## tetragonal Mo9Si (#88)
ML-r²SCAN results
formation energy: -0.05 eV/atom

## CaWO4(001) (scheelite structure) with a Bi(0001) overlayer
ML-r2SCAN+rVV10 results
remark: this method failed a lab check
work of separation: 0.27 J m-2